Learned estimates of DFT results for known or invented materials (not first-principles results)

ML-HSE06 gives LiSb5Te2 (R-3m, No. 166) a predicted band gap E_g of 0.0 eV.
ML-HSE06 gives Pu2O2N5 (Cmmm, No. 65) a predicted band gap E_g of 0.0 eV.